Properties predicted by machine learning for possibly hypothetical materials:

We ran ML-r2SCAN meta-GGA on rhombohedral Ti2V3Cr in R-3m, no. 166 and found that its interband contribution to ε_2 at 0.5 eV is 83.

We ran ML-r2SCAN meta-GGA on monoclinic LaIn2Sn3 in C2/c, no. 15 and found that its interband contribution to ε_2 at 0.5 eV is 137.

When monoclinic Ba2BeYSe4 in P2/m, no. 10 is calculated with ML-r2SCAN+rVV10, the interband contribution to ε_2 at 0.5 eV is 2.01.

We ran ML-r2SCAN meta-GGA on cubic Sr3Mg3Zn4Si8 in F-43m, no. 216 and found that its interband contribution to ε_2 at 0.5 eV is 18.6.

We ran ML-r2SCAN meta-GGA on rhombohedral Ba2Mn6GeBi in R-3m, no. 166 and found that its interband contribution to ε_2 at 0.5 eV is 28.2.

When Ti5GeSi2 in P-4m2 is calculated with ML-r2SCAN meta-GGA, the interband contribution to ε_2 at 0.5 eV is 62.

When Ca2Ti3C5 in C2 is calculated with ML-r2SCAN meta-GGA, the interband contribution to ε_2 at 0.5 eV is 28.1.

We ran ML-r2SCAN meta-GGA on CaGdSb in I4/mmm and found that its interband contribution to ε_2 at 0.5 eV is 11.7.

We ran ML-r2SCAN+rVV10 on monoclinic Ba9Ag6Sn11As16 in C2/m, no. 12 and found that its interband contribution to ε_2 at 0.5 eV is 9.8.

We ran ML-r2SCAN meta-GGA on hexagonal Sc2LaGa6 in P6/mmm, no. 191 and found that its interband contribution to ε_2 at 0.5 eV is 21.2.

We ran ML-r2SCAN meta-GGA on tetragonal ZrNb14Sn in P4/mmm, no. 123 and found that its interband contribution to ε_2 at 0.5 eV is 130.

When hexagonal Ni6PtGe in P-6m2, no. 187 is calculated with ML-r2SCAN meta-GGA, the interband contribution to ε_2 at 0.5 eV is 118.

We ran ML-r2SCAN meta-GGA on tetragonal LaMg4Ni5 in P4/mmm, no. 123 and found that its interband contribution to ε_2 at 0.5 eV is 80.

When monoclinic CuNi5SbAs9 in Cm, no. 8 is calculated with ML-r2SCAN meta-GGA, the interband contribution to ε_2 at 0.5 eV is 57.

When tetragonal B2IrPd in P4/mmm, no. 123 is calculated with ML-r2SCAN meta-GGA, the interband contribution to ε_2 at 0.5 eV is 25.2.

When orthorhombic La3ZnCuSi4Ag2 in Immm, no. 71 is calculated with ML-r2SCAN meta-GGA, the interband contribution to ε_2 at 0.5 eV is 38.1.